Machine-learning estimates, not calculations

formula; method; remark; ideal work of separation [J/m²]
rhombohedral BaSnF₆(011̄2)/orthorhombic BeSiN₂(010); surrogate r2SCAN+rVV10; -; 1.74
R3c BiAlO3(11-20) on P63/mmc LiO(11-20); surrogate r2SCAN+rVV10; -; 1.58
cubic NiSi₂(111)/orthorhombic SiSe₂(110); surrogate r2SCAN+rVV10; this method failed a lab check: work of separation; 0.26
tetragonal MoO₂(001)/tetragonal TaO₂(110); surrogate r2SCAN+rVV10; -; 1.93
cubic Au(111)/tetragonal ZrH₂(101); surrogate r2SCAN+rVV10; -; 2.28
tetragonal IrO₂(100)/monoclinic Ga₂Se₃(010); surrogate r2SCAN+rVV10; this method failed a lab check: work of separation; 1.3
hexagonal LaCu₂(101̄1)/tetragonal In(101); surrogate r2SCAN+rVV10; -; 1.91
Im-3m Na(111) on Pbcn CaNb2O6(100); surrogate r2SCAN+rVV10; this method failed a lab check: work of separation; 1.17
tetragonal In(110)/tetragonal BaTe₂(112); surrogate r2SCAN+rVV10; this method failed a lab check: work of separation; 0.75
cubic ScAl₃(110)/cubic Ta(100); surrogate r2SCAN+rVV10; -; 3.81
P42/m PdS(101) on Pm-3m LaAlO3(110); surrogate r2SCAN+rVV10; -; 1.34
P63/mmc Ru(0001) on Pm-3n Mo3Si(100); surrogate r2SCAN+rVV10; -; 4.88